# Neural-network predictions

Q: What does ML-r2SCAN give for La7Pt2Te2 in P212121?
A: The formation energy with spin-orbit coupling is -1.14 eV/atom.